All values below are estimates from a machine-learned model of what the named method would give, not calculations or measurements. Some random noise has been added.

ML-predicted r2SCAN predicts the interface segregation energy (referenced to the dopant inside the semiconductor, negative if the best interface site attracts it) for an interface between NbS and Si(001) containing a single Co interstitial (remark: an idealized interface) to be -2.4 eV.
Entry for the Mg_Si substitutional defect at an interface site in the Y5Ge3 (Mn5Si3 type)/Si(001) stack (remark: an idealized interface): ML-predicted r2SCAN bulk-to-interface segregation energy = -3.0 eV.
For the interface segregation energy (referenced to the dopant inside the semiconductor, negative if the best interface site attracts it) of Te on a host lattice site where amorphous Ta0.9Nb0.1O2.5 meets Si(001) (remark: an idealized interface; a learned potential made the glass), ML-predicted r2SCAN yields about -1.4 eV.
The ML-predicted r2SCAN prediction for the segregation energy (best interface site versus semiconductor bulk, negative values favour pile-up) of the Bi_Si substitutional defect at the interface that Si(110) forms with La2Ni3 (remark: an idealized interface) is about -1.9 eV.
Within ML-predicted r2SCAN, the bulk-to-interface segregation energy for the H interstitial sitting between the Au3Zn film and the Si(111) surface (remark: an idealized interface) comes to about -0.6 eV.
Q: What is the ML-predicted r2SCAN dopant segregation energy for Ru at an interstitial site at the SiGe(110) face beneath a layer of Gd (remark: an idealized interface)? A: -4.99 eV.
The ML-predicted r2SCAN bulk-to-interface segregation energy for an extra Ta atom between lattice sites sitting between the VN (rock salt) film and the Si(110) surface (remark: an idealized interface) is -1.9 eV.
Going by ML-predicted r2SCAN, the solute segregation energy (energy with the dopant at its preferred interface site less that with it in the semiconductor) for Si occupying one Ge site placed at the Co-on-Ge(110) interface (remark: an idealized interface) should be -0.6 eV.
In the case of the Ga_Ge substitutional defect at an interface site in the La (fcc)/Ge(111) stack (remark: an idealized interface), the segregation energy from ML-predicted r2SCAN is -1.14 eV.
We consider the amorphous Ga2O3/Ge(001) heterointerface hosting a single S interstitial (remark: an idealized interface; a learned potential made the glass), for which the ML-predicted r2SCAN interfacial dopant segregation energy is -2.18 eV.
Checked the ML-predicted r2SCAN dopant segregation energy for the Sn-on-Si substitution at the junction of ScSi (CrB type) and Si(111) (remark: an idealized interface) and got about -0.23 eV.
